Bi2O5V [#10] by ML-r2SCAN+rVV10 → formation enthalpy -1.86 eV atom⁻¹
film of RbLuS2(0001) (R-3m) on Ge(100) (Fd-3m) by ML-r2SCAN+rVV10 (remark: this method failed a lab check) → work of separation 0.39 J/m2
CsHK2O [#123] by ML-r2SCAN+rVV10 → mh* 1.76 mₑ
CuOScTe [#129] by ML-r²SCAN → mh* 0.45 mₑ
In2Mo2O7 [#8] by ML-r2SCAN+U (remark: without LO-TO splitting) → highest Γ-point phonon frequency 829 cm⁻¹
junction between BaSnO3 and LaScO3 grown on CaTiO3(001) by an ML model of a dielectric-dependent hybrid + spin-orbit coupling (remark: this method failed a lab check) → VBO (BaSnO3 − LaScO3) -0.85 eV
amorphous phosphorus zirconium hafnium oxide (Zr/(P+Zr+Hf) = 0.21, Hf/(P+Zr+Hf) = 0.13) by ML-r2SCAN+rVV10 (remark: a learned potential made the glass) → density 3.66 g/cc
Br3RbSe [#11] by ML-HSE06 → estimated band gap 2.74 eV
PSScSe3 [#2], F_S by ML-r2SCAN+rVV10 with HSE06 band edges (remark: further charges may be stable) → transition level ε(0/-1) measured from the VBM 1.03 eV
Gd7Mo7O30 [#148], at a temperature of 300 K by ML-r2SCAN+U → isotope-pure lattice thermal conductivity (LTC) 2.02 W m⁻¹ K⁻¹
amorphous silicon hafnium oxide (Si0.63Hf0.37O2) by ML-r²SCAN (remark: a learned potential made the glass) → total dielectric constant (electronic + ionic) 7.18
CdS(10-10) (P63mc) on a Sr2TiO4(001) (I4/mmm) substrate by ML-r2SCAN+rVV10 with HSE06 band edges → VBO (CdS − Sr2TiO4) 0.65 eV